Predictions of a model fitted to DFT for real and hypothetical materials (not first-principles results).

Calculations on SrMg₂RuGa [No. 160] with ML-r²SCAN yield a density of states at the Fermi level of 0.485 per eV per atom. Calculations on ZrSe2Sb [Cmcm] with ML-r²SCAN yield a density of states at the Fermi level of 0.324 per eV per atom. With ML-r²SCAN, we obtain for LaAu4Si2 [Pm] a density of states at the Fermi level of 0.313 per eV per atom. Calculations on ThRuC₂ [No. 38] with ML-r²SCAN yield a density of states at the Fermi level of 0.317 per eV per atom.